Surrogate-model predictions

With estimated r²SCAN+rVV10, we obtain for Ti2O3 (0001) covered by hexagonal Co (10-11) a work of separation of 2.58 J/m².
Calculations on SrO (100) covered by TaMoN (001) with estimated r²SCAN+rVV10 (remark: this method failed a lab check: work of separation) yield a work of separation of 0.81 J/m².
Calculations on Pm-3n V3Sb(111) on Pbam Pb3O4(110) with estimated r²SCAN+rVV10 (remark: this method failed a lab check: work of separation) yield a work of separation of 3.44 J/m².
With estimated r²SCAN+rVV10, we obtain for Bi2Se3 (0001) covered by La2O2S (0001) a work of separation of 0.44 J/m².
With estimated r²SCAN+rVV10, we obtain for Ce (001)/Zr-terminated CaZrO3 (010) (orthorhombic perovskite type) (remark: this method failed a lab check: a work of adhesion's change between two substrates) a work of separation of 1.73 J/m².
Calculations on NbSe2 (0001) covered by AuZn (110) with estimated r²SCAN+rVV10 yield a work of separation of 0.83 J/m².
With estimated r²SCAN+rVV10, we obtain for Hf (0001)/Al2O3 (0001) (corundum structure) (remark: this method failed a lab check: a work of adhesion's change between two substrates) a work of separation of 1.85 J/m².
With estimated r²SCAN+rVV10, we obtain for LiCl (100) covered by Y2BiO2 (101) (remark: this method failed a lab check: work of separation) a work of separation of 0.73 J/m².
With estimated r²SCAN+rVV10, we obtain for Tm (0001) covered by Ta2Si (101) a work of separation of 3.39 J/m².
With estimated r²SCAN+rVV10, we obtain for Al4C3 (0001) covered by B13C2 (01-12) (remark: this method failed a lab check: work of separation) a work of separation of 2.16 J/m².
Calculations on Cu2GeS3 (010) covered by WC (11-20) with estimated r²SCAN+rVV10 (remark: this method failed a lab check: work of separation) yield a work of separation of 2.94 J/m².
With estimated r²SCAN+rVV10, we obtain for Re (0001)/BN (0001) (layered boron nitride structure) (remark: this method failed its lab check) a work of separation of 0.57 J/m².
Calculations on Pm-3m SmRh(100) on Pmmn Ag3Sn(001) with estimated r²SCAN+rVV10 yield a work of separation of 2.82 J/m².
With estimated r²SCAN+rVV10, we obtain for V2AlC (0001) covered by Hf2S (0001) a work of separation of 4.4 J/m².
Calculations on CuCrO2 (1-102) covered by HoTe (100) with estimated r²SCAN+rVV10 (remark: this method failed a lab check: work of separation) yield a work of separation of 1.28 J/m².
Calculations on RbI (100) covered by TiSi2 (111) [Fddd] with estimated r²SCAN+rVV10 (remark: this method failed a lab check: work of separation) yield a work of separation of 0.3 J/m².
Calculations on Pb (111)/SrVO3 (110) (cubic perovskite type) with estimated r²SCAN+rVV10 (remark: this method has passed no lab check, and failed one on pairs that react) yield a work of separation of 0.51 J/m².
Calculations on Cu3TaSe4 (110) covered by ThO2 (110) with estimated r²SCAN+rVV10 yield a work of separation of 0.89 J/m².
With estimated r²SCAN+rVV10, we obtain for Os (0001) covered by Ag2F (10-10) a work of separation of 2.26 J/m².
With estimated r²SCAN+rVV10, we obtain for I4/mmm Rb2HgO2(001) on R-3m RbDyO2(0001) a work of separation of 0.42 J/m².
Calculations on Ba2ZrS4 (001) covered by Ti (0001) with estimated r²SCAN+rVV10 (remark: this method failed a lab check: work of separation) yield a work of separation of 1.76 J/m².
Calculations on TiN (001)/MoB (110) (α-MoB type) with estimated r²SCAN+rVV10 (remark: this method has passed no lab check, and failed one on pairs that react) yield a work of separation of 1.9 J/m².
With estimated r²SCAN+rVV10, we obtain for rhombohedral LaAlO3 (10-14) covered by ErMg (110) (remark: this method failed a lab check: work of separation) a work of separation of 2.45 J/m².
Calculations on LiZnP (110) covered by YPd3 (110) with estimated r²SCAN+rVV10 (remark: this method failed a lab check: work of separation) yield a work of separation of 2.46 J/m².
Calculations on ZnSb (010) covered by Zr2Ni (101) with estimated r²SCAN+rVV10 (remark: this method failed a lab check: work of separation) yield a work of separation of 2.61 J/m².
With estimated r²SCAN+rVV10, we obtain for CaO (100) covered by IrF3 (10-11) a work of separation of 1.75 J/m².
With estimated r²SCAN+rVV10, we obtain for MnAs (10-10) covered by Pd5B2 (100) a work of separation of 2.13 J/m².
Calculations on R3m NiS(11-20) on P6/mmm ZrB2(10-11) with estimated r²SCAN+rVV10 yield a work of separation of 2.54 J/m².
With estimated r²SCAN+rVV10, we obtain for Pt2Ge3 (100) covered by TiN (100) a work of separation of 1.71 J/m².
With estimated r²SCAN+rVV10, we obtain for TaB (111) covered by Cu (110) a work of separation of 3.64 J/m².
With estimated r²SCAN+rVV10, we obtain for Fe3Al (110) covered by Hf5Al3N (10-11) a work of separation of 3.31 J/m².
Calculations on Pt (001)/Pd2Si (10−11) (Fe2P type) with estimated r²SCAN+rVV10 (remark: this method has passed no lab check, and failed one on pairs that react) yield a work of separation of 3.73 J/m².